Within an ML model of a learned potential, a-GaSbSe (atomic ratio Ga:Sb:Se = 9:22:69) is found to have a density of 4.99 g/cm³. Within an ML model of a learned potential, a-Si–Al–Ta–O (22.7 at.% Si, 7.1 at.% Al, 4.1 at.% Ta and 66.2 at.% O) is found to have a density of 2.87 g/cm³. Within an ML model of a learned potential, a-GeAsTe (atomic ratio Ge:As:Te = 9:29:62) is found to have a density of 5.33 g/cm³. a-Si–Mg–O–N (21.5 at.% Si, 21.5 at.% Mg, 41.6 at.% O and 15.4 at.% N) was studied in an ML model of a learned potential, where its density equals 2.77 g/cm³.